Estimated by a model fitted to DFT

crystal; theory; remark; W_sep [J/m^2]
cubic HfRu(100)/tetragonal Bi₂O₂Se(112); ML-predicted r2SCAN+rVV10; this method failed a lab check: work of separation; 3.7
orthorhombic BaAg₂(121)/hexagonal V₂AlC(0001); ML-predicted r2SCAN+rVV10; -; 2.2
P63/mmc Tl(0001) on C2/m HgCdO2(11-1); ML-predicted r2SCAN+rVV10; this method failed a lab check: work of separation; 0.8
tetragonal V₃B₂(201)/orthorhombic SrNbO₃(100); ML-predicted r2SCAN+rVV10; -; 3
cubic ScAl₃(100)/AuCu3-type TmIn₃(100); ML-predicted r2SCAN+rVV10; -; 2
orthorhombic CaAg(001)/rhombohedral KNdS₂(0001); ML-predicted r2SCAN+rVV10; this method failed a lab check: work of separation; 0.4
Pnma TiB(001) on Fm-3m Cu(110); ML-predicted r2SCAN+rVV10; -; 3.7
P42/mnm CoF2(101) on P-3m1 Mg3Sb2(10-11); ML-predicted r2SCAN+rVV10; -; 0.9
cubic RhSi(100)/cubic PbS(100); ML-predicted r2SCAN+rVV10; this method failed a lab check: work of separation; 1.1
Na(110) on BaO(110) (rock salt structure); ML-predicted r2SCAN+rVV10; this method failed a lab check: a work of adhesion's change between two substrates; 0.6
orthorhombic IrSi(010)/hexagonal SrAs(10-10); ML-predicted r2SCAN+rVV10; this method failed a lab check: work of separation; 2
P6/mmm NbAu2(10-11) on Fm-3m HfC(100); ML-predicted r2SCAN+rVV10; -; 2.3